Machine-learning estimates, not calculations

## cubic Nb(110)/rhombohedral Ni₃Se₂(10-11) interface
ML-r2SCAN+rVV10 results
work of separation: 3.1 J/m²

## cubic TmMg(100)/TiO₂(112) (I4₁/amd) interface
ML-r2SCAN+rVV10 results
remark: this method failed a lab check: work of separation
work of separation: 2.9 J/m²

## hexagonal Hf₂S(10-12)/cubic Ag(100) interface
ML-r2SCAN+rVV10 results
work of separation: 2.5 J/m²

## cubic ThSe(100)/hexagonal MoP(10-11) interface
ML-r2SCAN+rVV10 results
work of separation: 2.6 J/m²

## Cr(110) coating on MgAl₂O₄(001)
ML-r2SCAN+rVV10 results
remark: this method failed a lab check: a work of adhesion's change between two substrates
work of separation: 1.3 J/m²

## hexagonal Pd₂Ge(10-10)/tetragonal IrO₂(110) interface
ML-r2SCAN+rVV10 results
work of separation: 2.3 J/m²

## C2/c Cu6Sn5(110) on Fm-3m NdSe(100)
ML-r2SCAN+rVV10 results
work of separation: 1.4 J/m²

## cubic MgPd(110)/orthorhombic BaSiN₂(010) interface
ML-r2SCAN+rVV10 results
remark: this method failed a lab check: work of separation
work of separation: 0.7 J/m²

## Al(001) on MoO2(−101) (tugarinovite structure)
ML-r2SCAN+rVV10 results
remark: this method has passed no lab check, and failed one on pairs that react
work of separation: 2.8 J/m²

## R-3m Ti5Al2C3(0001) on Pnma Cr3C(011)
ML-r2SCAN+rVV10 results
work of separation: 4.6 J/m²

## tetragonal ZrAl₃(001)/cubic RbAu(100) interface
ML-r2SCAN+rVV10 results
remark: this method failed a lab check: work of separation
work of separation: 1.7 J/m²

## Fm-3m La(110) on Im-3m Mo(110)
ML-r2SCAN+rVV10 results
work of separation: 3 J/m²

## cubic FeNi₃(100)/cubic Co(110) interface
ML-r2SCAN+rVV10 results
work of separation: 4.6 J/m²

## cubic La(100)/cubic ErMg(100) interface
ML-r2SCAN+rVV10 results
work of separation: 2 J/m²

## hexagonal TaB₂(10-12)/monoclinic GdTaO₄(010) interface
ML-r2SCAN+rVV10 results
remark: this method failed a lab check: work of separation
work of separation: 1.4 J/m²

## hexagonal TiB₂(10-12)/monoclinic InTaO₄(11-1) interface
ML-r2SCAN+rVV10 results
remark: this method failed a lab check: work of separation
work of separation: 2.2 J/m²

## cubic PtIn₂(110)/tetragonal CuInTe₂(110) interface
ML-r2SCAN+rVV10 results
remark: this method failed a lab check: work of separation
work of separation: 1.1 J/m²

## tetragonal Ta₂Ni(110)/tetragonal Ba₂ZrO₄(001) interface
ML-r2SCAN+rVV10 results
remark: this method failed a lab check: work of separation
work of separation: 2 J/m²

## tetragonal YSi₂(101)/orthorhombic Ti₃B₄(001) interface
ML-r2SCAN+rVV10 results
work of separation: 3 J/m²

## hexagonal Zn(0001)/tetragonal V₅Si₃(100) interface
ML-r2SCAN+rVV10 results
work of separation: 3.2 J/m²

## cubic MgAu(100)/hexagonal Zr₅Al₃C(10-10) interface
ML-r2SCAN+rVV10 results
work of separation: 2.9 J/m²

## cubic Na(100)/tetragonal AlInP₂(112) [zincblende (110)] interface
ML-r2SCAN+rVV10 results
remark: this method failed a lab check: work of separation
work of separation: 1 J/m²

## Fm-3m HfB12(100) on Pnma TiSi(110)
ML-r2SCAN+rVV10 results
work of separation: 3.3 J/m²

## hexagonal Ti₂InN(0001)/rhombohedral B₆O(01-12) interface
ML-r2SCAN+rVV10 results
remark: this method failed a lab check: work of separation
work of separation: 4.5 J/m²

## In(101) coating on BeAl₂O₄(101)
ML-r2SCAN+rVV10 results
remark: this method failed a lab check: a work of adhesion's change between two substrates
work of separation: 0.7 J/m²

## orthorhombic V₂C(010)/SiO₂(101) (I-42d) interface
ML-r2SCAN+rVV10 results
remark: this method failed a lab check: work of separation
work of separation: 3 J/m²

## hexagonal La(0001)/tetragonal CuInS₂(101) interface
ML-r2SCAN+rVV10 results
remark: this method failed a lab check: work of separation
work of separation: 2.3 J/m²

## hexagonal FeSn(0001)/hexagonal ThNi₂(0001) interface
ML-r2SCAN+rVV10 results
work of separation: 3.8 J/m²

## cubic CoSi₂(110)/orthorhombic Zr₂Se(110) interface
ML-r2SCAN+rVV10 results
work of separation: 3.6 J/m²

## orthorhombic WTe₂(001)/cubic HoTl(111) interface
ML-r2SCAN+rVV10 results
work of separation: 1.1 J/m²

## orthorhombic ZnSb(100)/cubic LiF(100) interface
ML-r2SCAN+rVV10 results
work of separation: 0.1 J/m²

## hexagonal MoP(10-11)/cubic Pd(111) interface
ML-r2SCAN+rVV10 results
work of separation: 4.1 J/m²